Estimated by a model fitted to DFT

Sn migration by the interstitial mechanism in SiC (F-43m) (3C, charge 0) was studied in surrogate r²SCAN, where its migration barrier equals 2.12 eV.

Migration of the In interstitial in monoclinic hafnium dioxide (P21/c) (+1 charge state) was studied in ML-r²SCAN, where its migration barrier equals 2.17 eV.

Within estimated HSE, the As_C–Ni_i pair in carbon (Fd-3m) (remark: shallow levels aren't counted) is found to have a (2+/1+) charge transition level above the VBM of 0.82 eV.

The La_Si–N_O pair in sinoite (disilicon dinitride oxide) was studied in ML-predicted HSE, where its binding energy of the complex (positive = bound) for (La_Si-N_O)^{1-} formed from La_Si^{1-} + N_O^{0} equals 0.2 eV.